# Surrogate-model predictions for materials that may not exist

We ran ML-r²SCAN on cubic Sr<sub>2</sub>CuTaO<sub>6</sub> (Fm-3m, No. 225) and found that its predicted band gap is 1.06 eV.

When Ba3Hg3Sb4P2O21 (C2/c) is calculated with ML-r²SCAN, the predicted band gap is 2.21 eV.

We ran ML-r2SCAN+rVV10 on BiMoS3 (Amm2) and found that its predicted band gap is 0.00 eV.

We ran ML-r2SCAN+rVV10 on rhombohedral Zn<sub>7</sub>Pt(O<sub>2</sub>)<sub>8</sub> (R-3, No. 148) and found that its predicted band gap is 1.89 eV.

We ran ML-r²SCAN on orthorhombic FeCoNi (Cmmm, No. 65) and found that its predicted band gap is 0.00 eV.

We ran ML-r²SCAN on trigonal Cd<sub>4</sub>Sb<sub>2</sub>O<sub>9</sub> (P-3c1, No. 165) and found that its predicted band gap is 1.31 eV.

We ran ML-r²SCAN on CsNb14Ti14N35 (P3) and found that its predicted band gap is 0.00 eV.

When cubic Au<sub>4</sub>Pd (P2<sub>1</sub>3, No. 198) is calculated with ML-r²SCAN, the predicted band gap is 0.00 eV.